The following values are all machine-learning estimates of the named functional's results, rather than calculations or measurements. Some random noise has been added.

The ML-predicted r2SCAN meta-GGA data give the segregation energy per dopant atom for the B_Si substitutional defect at the Bi (arsenic type)/Si(111) interface (remark: an idealized interface) as -0.1 eV.
Going by ML-predicted r2SCAN meta-GGA, the interface segregation energy (referenced to the dopant inside the semiconductor, negative if the best interface site attracts it) for substitutional sulfur on the Ge site at the boundary between Ge(111) and a film of Nb (remark: an idealized interface) should be -3.38 eV.
Modelling zinc on a host lattice site where NiGe meets Si(100) (remark: an idealized interface) with ML-predicted r2SCAN meta-GGA, one finds that the interfacial dopant segregation energy is -1.95 eV.
ML-predicted r2SCAN meta-GGA | a single platinum interstitial at the interface that Si(100) forms with V3Ir (remark: an idealized interface) | segregation energy per atom (most stable interface position minus a position inside the semiconductor) | -2.3 eV
Estimated best-site segregation energy for an interstitial platinum atom at the interface of Er5Si3 on Si(111) (remark: an idealized interface) (ML-predicted r2SCAN meta-GGA): -3.42 eV.
This section concerns the Sb_Si substitutional defect at the Si(100) face beneath a layer of Cr3Si (A15) (remark: an idealized interface), whose interface segregation energy (lowest-energy interface site minus semiconductor bulk site) in ML-predicted r2SCAN meta-GGA is about -0.4 eV.
With exchange and correlation described by ML-predicted r2SCAN meta-GGA, the interface segregation energy (lowest-energy interface site minus semiconductor bulk site) for one sodium atom in an interstitial position at an interface site in the Fe3Si (D03)/Si(111) stack (remark: an idealized interface) is -1.94 eV.
For reference, the ML-predicted r2SCAN meta-GGA segregation energy (dopant energy at the best interface site minus that inside the semiconductor) for a substitutional bismuth atom sitting between the HfGe film and the SiGe(100) surface (remark: an idealized interface) is about -0.2 eV.
The ML-predicted r2SCAN meta-GGA segregation energy (negative when the best interface site is more stable than a site inside the semiconductor) for the H_i defect located at the Ge(100)/Ca5Ge3 (relaxed from COD 1525750) boundary (remark: an idealized interface) is -1.4 eV.
